Learned estimates of DFT results for real and hypothetical materials:

We ran ML-r2SCAN on CsKO3Ti (Cmcm) and found that its VB1–VB2 splitting is 0.009 eV.
We ran ML-r2SCAN on MoCu2Au3 (Cmmm) and found that its R at λ = 550 nm is 61.4 %.